{"formula": "a-Si0.45Y0.39B0.16O0.954N0.514", "xc": "ML-r2SCAN", "remark": "a learned potential made the glass", "static dielectric constant": 11}